Properties predicted by machine learning for real and hypothetical materials (not first-principles results)

We ran ML-HSE06 on Tl3Nb3Br2Cl6O3F4 (space group Cc, no. 9) and found that its estimated least direct gap is 3.34 eV.